# Neural-network predictions

- TlW deposited on HfO2: ML-r2SCAN (remark: a learned potential made the glass; this method failed a lab check) effective work function of the metal on the dielectric 3.99 eV